# Predictions of a model fitted to DFT for real and hypothetical materials (not simulated directly)

* hexagonal gadolinium indate (GdInO₃) (P6₃cm, hexagonal), Gd and In on each other's sites, charge: 0: ML-r2SCAN energy to exchange two nearby atoms 1.14 eV
* O26H36Cd2N2Se6 (P-1): ML-r2SCAN+rVV10 formation energy -0.96 eV/atom
* bcc tantalum metal, dilute Pd solute: ML-r2SCAN heat of solution from its element -0.74 eV
* LaCuTeS (P21/c), Cl on Te's site: ML-r2SCAN with HSE06 band edges (remark: further charges may be stable) transition level above valence band (+1/0) 1.03 eV
* monoclinic AsDySSb₂Se₅ (P2₁/m, monoclinic): ML-r2SCAN and r2SCAN+rVV10 electronic permittivity 13.3
* monoclinic CGaLu₃ (C2, monoclinic): ML-r2SCAN shear modulus 60 GPa
* tetragonal AsHfPtSi(001) slab (P4/nmm, tetragonal): ML-r2SCAN+rVV10 surface energy 1.22 J/m2
* tetragonal CoCu₃Mg₆ (I4/mmm, tetragonal): ML-r2SCAN shear modulus 38.0 GPa